These calculated values have been blurred a little, so none is exact.

Going by approximate r2SCAN (VASP, on a learned potential's structure, cutoff ev: 450, mesh ang: 32, semicore: True), the segregation energy per defect for a Σ3(111) grain boundary in Mo with C in hole 1 should be -2.20 eV.
The short answer is that the approximate DFT (r2SCAN) segregation energy per defect for a Σ17(410) grain boundary in Mo with substitutional O at the loose site is -0.6 eV.
Approximate r2SCAN (VASP, on a learned potential's structure, coarse mesh, grain ang: 14, relaxed ang: 10) segregation energy per defect for a Σ13(510) grain boundary in Mo with S for its roomy atom: about -1.11 eV.
[approximate r2SCAN (VASP, on a learned potential's structure, cutoff ev: 450, mesh ang: 32, semicore: True)] The segregation energy per defect for a Σ9(114) GB in tungsten with interstitial O at site 1 in a 2-fold supercell is about -2.53 eV.
The approximate HSE06 (Ansatz, on a learned potential's structure, mesh ang: 24) segregation energy per defect for the C-decorated Σ3(112) boundary in W (interstitial position 1, 2× supercell) is about -1.74 eV.
What does approximate r2SCAN (Ansatz, relaxing) give for the segregation energy per defect of a Σ5(310) grain boundary in iridium with silicon replacing the host atom at the small-volume site? about -0.29 eV.
The approximate DFT (r2SCAN) functional places the segregation energy per defect for Cu Σ5(210) GB + V_Cu (loose site, ×2 cell) at 0.00 eV.
